These calculated values have been blurred a little, so none is exact.

Entry for boron sitting on gallium or indium sites where the In0.5Ga0.5As layer meets the underlying InP(001) (incorporated dose: 1.43x10^14 at/cm2): approximate r²SCAN change in band lineup (In0.5Ga0.5As minus InP) = about 0.01 eV.
For the conduction band offset E_c(In0.625Ga0.375As0.6875Sb0.3125) − E_c(InAs0.75P0.25) for InAs0.75P0.25/In0.625Ga0.375As0.6875Sb0.3125 on InAs0.75P0.25(001), the approximate HSE06 + SOC value is about 0.08 eV.
The value we adopt for the approximate HSE06 E_b (neutral defects, energy cost of separating the pair) of the Si_In–V_P center in zinc-blende indium phosphide (F-43m) is about 0.19 eV.
[approximate r²SCAN] The maximum E_saddle among steps that move the dopant for N migration by the vacancy mechanism in AlAs (F-43m, zinc-blende, on As's site, paired with a vacancy of As, charge -1) is 2.63 eV.
For B_Si at the a-Ti0.50Si0.50/Si contact (sample 7, plane 1, site 3, neighbours: 4 Ti, 2 Si), we find the approximate HSE06 + SOC energy change on segregation from the bulk to be about -0.50 eV.
In the case of the Sn-doped a-Ti0.50Si0.50/Si contact (sample 7, dopant on Si site 5 in the film, coordination 6 Ti + 2 Si), the Φ_Bn shift from approximate r2SCAN (VASP, relaxed) is -0.1 eV.
